All values below are estimates from a machine-learned model of what the named method would give, not calculations or measurements. Some random noise has been added.

We consider substitutional C at the buried interface of Hf5Si3 (Mn5Si3 type)-covered Si(111) (remark: an idealized interface), for which the surrogate r2SCAN minimum segregation energy (interface minus semiconductor interior, at the most favourable site) is -1.2 eV.
For GaP (F-43m) containing H occupying one P site and Mo at a site normally held by Ga as nearest neighbours (remark: all defects neutral), surrogate HSE06 gives the pairwise binding energy as about 0.77 eV.
The surrogate HSE06 number for the defect binding energy (pair and separate parts all uncharged, positive means bound) of a substitutional Ba atom paired with an extra Zr atom between lattice sites at nearest-neighbour distance in Ge (Fd-3m) is 2.5 eV.
For a vacancy with one Al and three B on neighbouring lattice sites in Si, the total complex binding energy (summed formation energies of the neutral constituents minus that of the neutral cluster) expected from surrogate HSE06 is 2.96 eV.
We report the surrogate r2SCAN bulk-to-interface transfer energy (dopant energy at the best interface site minus that in the semiconductor) for an extra Al atom between lattice sites at the interface of Si(110) with an overlayer of HfGe (remark: an idealized interface) as -2.6 eV.
Our surrogate r2SCAN estimate of the bulk-to-interface transfer energy (dopant energy at the best interface site minus that in the semiconductor) for LaRh3 (relaxed from COD 1539391) on Si(111) with the Au_i defect at the interface (remark: an idealized interface) is about -2.56 eV.
Note on the interface between Fe(110) and delafossite-type PdCoO2(01-12) containing a sheet density of 1.3e15 O atoms per cm² (remark: not checked against measurements): work of separation (relaxed separated slabs minus the joined interface, per unit area, with the impurity on its preferred side) with surrogate r2SCAN is 0.5 J/m².
For reference, the surrogate r2SCAN+rVV10 interfacial work of separation (both surfaces relaxed, impurity retained by the one that binds it more strongly) for Au(001) bonded to Fe2P-type Pd2Si(11-21) with an amount of O equivalent to 0.40 ML in between (remark: this method has passed no lab check, and failed one on pairs that react) is 1.53 J/m2.
For the Ta(110)/M′-fergusonite-type YTaO4(010) interface after the addition of F at an areal density of 7.5 nm^-2 (remark: not checked against measurements), we find the surrogate r2SCAN work of separation to be 0.8 J/m².
Within surrogate r2SCAN, the relaxed interfacial work of separation for the interface between Pt3Sn(111) and O-ended delafossite-type PdCoO2(0001) containing O at a dose of 1.0e15 cm^-2 (remark: not checked against measurements) comes to about 1.1 J/m2.
Based on surrogate r2SCAN, the best-site segregation energy for the PdSn/Si(111) heterointerface hosting one Be atom in place of a host Si atom (remark: an idealized interface) is estimated at -1.6 eV.
At the surrogate r2SCAN+rVV10 level, the relaxed work of adhesion for Ca(001) on WC-ended ζ-Fe2N-type W2C(110) with 1.2e15 N atoms per square centimetre between them (remark: this method has passed no lab check, and failed one on pairs that react) is 2.69 J/m².
Density functional theory with surrogate HSE06 puts the binding energy (cost of moving the two defects far apart, all species neutral) for the first-neighbour pair formed by an extra Ag atom between lattice sites and an interstitial Zr atom in Ge at 1.0 eV.
Note that the surrogate r2SCAN segregation energy per dopant atom for a single Te atom replacing Si located at the Si(111)/Ir (fcc) boundary (remark: an idealized interface) is -2.2 eV.
For the first-neighbour pair formed by an extra H atom between lattice sites and the Mn_i defect in SnO2 (remark: all defects neutral), the defect-defect binding energy at the surrogate HSE06 level of theory is 0.2 eV.
When Ti substituting for Be with one Cu atom in an interstitial position as its nearest neighbour in wurtzite BeO is treated with surrogate HSE06, the neutral complex binding energy is about 0.5 eV.
At the surrogate HSE06 level, the binding energy for Mn occupying one Ge site in the first coordination shell of a vacancy in germanium (remark: all defects neutral) is about 1.9 eV.
The energy of segregation (dopant at the optimal interface site minus dopant in the semiconductor) that surrogate r2SCAN assigns to the Se_Si substitutional defect at the interface between PdSn and Si(111) (remark: an idealized interface) is -2.09 eV.
